Estimated by a model fitted to DFT

{"compound": "I4/m Ti5Se4(100)/Cmcm TaB(010) junction", "method": "ML-r²SCAN+rVV10", "work of separation [J/m²]": 2.3}
{"compound": "I4/mmm BaO2(110) on Fm-3m Na2Te(110)", "method": "ML-r²SCAN+rVV10", "work of separation [J/m²]": 0.3}
{"compound": "Co(0001) on KTaO3(110) (cubic perovskite structure)", "method": "ML-r²SCAN+rVV10", "remark": "this method failed a lab check: a work of adhesion's change between two substrates", "work of separation [J/m²]": 1.1}
{"compound": "Pnma CoB(001)/R-3 MnTiO3(0001) junction", "method": "ML-r²SCAN+rVV10", "remark": "this method failed a lab check: work of separation", "work of separation [J/m²]": 1.7}
{"compound": "Fd-3m YNi2(111) on P42/mnm MoO2(101)", "method": "ML-r²SCAN+rVV10", "work of separation [J/m²]": 3.2}
{"compound": "P-6m2 MoC(11-20)/R-3m SrZrN2(10-14) junction", "method": "ML-r²SCAN+rVV10", "remark": "this method failed a lab check: work of separation", "work of separation [J/m²]": 1.6}
{"compound": "Fm-3m Cu(100)/I4mm Pb2ZrTiO6(110) [perovskite (100)] junction", "method": "ML-r²SCAN+rVV10", "remark": "this method failed a lab check: work of separation", "work of separation [J/m²]": 1.4}
{"compound": "R-3m BaGeF6(11-20)/P-4m2 CdZnTe2(001) [zincblende (100)] junction", "method": "ML-r²SCAN+rVV10", "work of separation [J/m²]": 0.3}
{"compound": "P63/mmc NiAs(10-11) on Fm-3m K2PtCl6(111)", "method": "ML-r²SCAN+rVV10", "remark": "this method failed a lab check: work of separation", "work of separation [J/m²]": 0.9}
{"compound": "Pm-3m RuAl(111)/Fd-3m YNi2(111) junction", "method": "ML-r²SCAN+rVV10", "work of separation [J/m²]": 3.9}
{"compound": "Pmmn Cu3Sn(100)/Fm-3m Ir(111) junction", "method": "ML-r²SCAN+rVV10", "work of separation [J/m²]": 4.1}
{"compound": "Pm-3m LaCd(100)/P-6m2 NbN(10-10) junction", "method": "ML-r²SCAN+rVV10", "work of separation [J/m²]": 2.9}
{"compound": "P63/mmc Ti(10-11)/Pmc21 InGaN2(100) [wurtzite (11-20)] junction", "method": "ML-r²SCAN+rVV10", "remark": "this method failed a lab check: work of separation", "work of separation [J/m²]": 3.9}
{"compound": "Im-3m Na(100) on P-4m2 InGaAs2(100) [zincblende (110)]", "method": "ML-r²SCAN+rVV10", "remark": "this method failed a lab check: work of separation", "work of separation [J/m²]": 0.9}
{"compound": "Im-3m Li(111) on P6/mmm MgB2(0001)", "method": "ML-r²SCAN+rVV10", "work of separation [J/m²]": 4}
{"compound": "R-3m PtTe(0001)/P-31m CaSb2O6(11-20) junction", "method": "ML-r²SCAN+rVV10", "remark": "this method failed a lab check: work of separation", "work of separation [J/m²]": 0.4}